Calculated results with some random noise added

compound, space group, case, method, remark, result
wurtzite ZnO, -, Cl–Cu complex (Cl_O–Cu_Zn), approximate HSE06, -, "Eb (Cl_O¹⁺ + Cu_Zn⁰ + e⁻ -> (Cl_O-Cu_Zn)⁰, > 0 is attractive) 0.82 eV"
monoclinic gallium oxide Ga₂O₃, C2/m, "diffusion of interstitial Mg, β-phase, doubly positive", approximate r2SCAN, -, migration energy barrier along the [0 1 0] direction 0.66 eV
zinc-blende SiGe, F-43m, "vacancy of Ge next to a vacancy of Si, an ordered alloy", approximate HSE06, v_Ge–v_Si(0) can rearrange into a lower defect; v_Ge–v_Si can rearrange into a lower defect, acceptor ionization energy (1−/0) 0.37 eV
theta-Al₂O₃, -, F–H complex (F_O–Hᵢ), approximate HSE06, -, "Eb (F_O¹⁺ + Hᵢ¹⁻ -> (F_O-Hᵢ)⁰, > 0 is attractive) 0.79 eV"
zircon-type HfSiO₄, -, Al–Al complex (Al_Si–Al_Si), approximate HSE06, the host may rearrange around Al_Si–Al_Si(+2); the host may rearrange around Al_Si–Al_Si(+1), (1+/2+) double donor level below the conduction band 7.35 eV
zinc-blende GaAs, -, Cu–Ga complex (Cu_Ga–Ga_As), approximate HSE06, Cu_Ga–Ga_As can rearrange into a lower defect, acceptor ionization energy (1−/0) 0.12 eV
wurtzite GaN, P6₃mc, Mn–Sc complex (Mn_Ga–Sc_Ga), approximate HSE06, -, acceptor ionization energy (1−/0) 1.38 eV
zinc-blende InP, F4̄3m, P–P complex (P_In–P_In), approximate HSE06, -, "Eb (P_In¹⁺ + P_In¹⁺ -> (P_In-P_In)²⁺, > 0 is attractive) 1.21 eV"